compound, symmetry, method, result
Ni3Sc2O6, Pnna, ML-HSE06, ε∞ 4.40
Cs4Ba4(BiO3)3(GdO3), "R3, No. 146", ML-r2SCAN, optical dielectric constant calculated with r2SCAN 3.57
chromium scandium sulfide CrScS3, "R-3, No. 148", ML-HSE06, ε∞ 8.3
Na3UGe2Te6, "C2/m, No. 12", ML-r2SCAN, optical dielectric constant calculated with r2SCAN 12.2
KHfInPdCl12, "P-1, No. 2", ML-PBEsol+U, ε∞ 3.81
Ca9Sb6Te6S13, Immm, ML-r2SCAN, optical dielectric constant calculated with r2SCAN 12.3
Na2InGePS3, Cm, ML-r2SCAN, optical dielectric constant calculated with r2SCAN 5.30
Y8Al7SbO24, "P-1, No. 2", ML-r2SCAN, optical dielectric constant calculated with r2SCAN 4.22
calcium yttrium scandium oxide CaYSc3O7, "P2_1, No. 4", ML-HSE06, ε∞ 3.91
MnSn2(BO3)2, C2/m, ML-HSE06, ε∞ 4.23
K4Ni3O6, P1, "ML-HSE06, on the structure from r2SCAN+U", ε∞ 3.42
GaGeN2, P3m1, ML-r2SCAN, optical dielectric constant calculated with r2SCAN 6.10
magnesium metastannate (MgSnO3), "Pnma, No. 62", ML-r2SCAN, ε∞ 3.79
Sr3AlO4F, "I4/mcm, No. 140", ML-r2SCANh, ε∞ 3.09
lead zirconium titanium oxide Pb3Zr2TiO12, "P2/c, No. 13", ML-r2SCAN, optical dielectric constant calculated with r2SCAN 5.95
bismuth iron tin oxide Bi2FeSnO6, "P2_1/c, No. 14", ML-HSE06, ε∞ 5.52
Ti2Sb2Rh2Se9O3, "P-1, No. 2", ML-r2SCAN, ε∞ 12.3
praseodymium stannate pyrochlore, -, ML-HSE06, ε∞ 3.99
La3AsS3, "R3c, No. 161", ML-r2SCAN, optical dielectric constant calculated with r2SCAN 9.5
CuScSe2, P3m1, ML-r2SCAN and PBEsol+U, ε∞ 12.0
Sn3S2O9, "C2, No. 5", ML-r2SCANh, ε∞ 3.47
NdBi2O4Br, "P4/mmm, No. 123", ML-HSE06, ε∞ 5.18
Sr3Ca3Sb4P2, P-62m, ML-r2SCAN and r2SCAN+rVV10, ε∞ 9.0
Li3Fe2CrO6, C2/m, ML-HSE06, ε∞ 4.46
Zn3InPSe3, "R3m, No. 160", ML-HSE06, ε∞ 6.74
KMnFe6O11, Pmm2, ML-r2SCAN, ε∞ 5.55
BaMn3O4, Pmmm, ML-HSE06, ε∞ 4.45
NaNd2SbO6, "P2_1/c, No. 14", ML-r2SCAN and HSE06, ε∞ 3.66
erbium oxyorthosilicate (Er2SiO5), "C2/c, No. 15", ML-r2SCAN0, ε∞ 3.01
BaAg2CdV2O8, "P-3, No. 147", ML-r2SCAN, ε∞ 4.34
Ti2In4GeW2O20, "P-1, No. 2", ML-r2SCAN, ε∞ 4.77
BaZr(PO4)2, "P-4, No. 81", ML-r2SCAN, ε∞ 3.10